| crystal | symmetry | case | functional | remark | result |
|---|---|---|---|---|---|
| Ba5Cd2 | C2/c, #15 | - | ML-DFT (r2SCAN) | - | bulk modulus B 13 GPa |
| Tl2ClO2F(100) surface | P2_13, #198 | from the bulk band edges | ML-hybrid DFT (HSE06) | - | ionization energy 8.2 eV |
| La2PdSc3 | R-3m, #166 | - | ML-DFT (r2SCAN) | - | modulus of elasticity in shear 23 GPa |
| Ba2Pd3ZnSb4 | P-4m2, #115 | - | ML-r2SCAN+rVV10 | - | modulus of elasticity in shear 27 GPa |
| K21Cd4Te3As7S29 | P2_1/c, #14 | - | ML-r2SCAN+rVV10 | - | E_form -1.0 eV atom⁻¹ |
| Ba0.5Ca0.5TiO3–Ba0.5Sr0.5Sn0.25Ti0.75O3 heterointerface grown on Ba0.5Ca0.5TiO3(001) | - | - | an ML model of a dielectric-dependent hybrid with spin–orbit coupling | this method failed a lab check | valence band step from Ba0.5Sr0.5Sn0.25Ti0.75O3 to Ba0.5Ca0.5TiO3 0.2 eV |
| Ni(111) contact to ML arsenene | - | - | ML-r2SCAN+rVV10 | - | rigid work of separation 1.7 J m-2 |
| amorphous As14Ge13In12Te61 | - | - | ML-r2SCAN with HSE06's shift | a learned potential made the glass; this method failed a lab check | estimated band gap energy by the Tauc method 0.7 eV |